Provenance: each value below was estimated by a machine-learned model emulating the named method, and none was calculated or measured. Some random noise has been added.

Property: interfacial segregation energy (energy at the preferred interface site, taking the semiconductor interior as zero); system: one Al atom in an interstitial position placed at the Zr5Ge3-on-SiGe(001) interface (remark: an idealized interface); surrogate r2SCAN value: about -3.2 eV.
For a single Cl interstitial at the amorphous Al0.9Mg0.1O1.45/SiGe(001) interface (remark: an idealized interface; a learned potential made the glass), the interface segregation energy at the surrogate r2SCAN level of theory is -3.3 eV.
Applied to an interface between IrGe (MnP type) and Ge(110) containing Mg substituting for Ge (remark: an idealized interface), surrogate r2SCAN gives the interface segregation energy (lowest-energy interface site minus semiconductor bulk site) as about -1.9 eV.
The surrogate r2SCAN segregation energy (energy change on moving the dopant from inside the semiconductor to its most stable interface site) for one O atom in an interstitial position where Hf meets Si(110) (remark: an idealized interface) is -2.3 eV.
For reference, the surrogate r2SCAN dopant segregation energy (best interface site relative to the semiconductor interior, negative if the interface is preferred) for a single Co interstitial at the interface of TaB on Si(110) (remark: an idealized interface) is -1.9 eV.
The short answer is that the surrogate r2SCAN bulk-to-interface segregation energy for the N-on-Si substitution at the NbB/Si(001) interface (remark: an idealized interface) is -2.31 eV.
Result for Pt at an interstitial site in the interfacial region of MgGa2 (relaxed from COD 1523559)/Si(111) (remark: an idealized interface), surrogate r2SCAN level, energy of segregation (dopant at the optimal interface site minus dopant in the semiconductor): -2.5 eV.
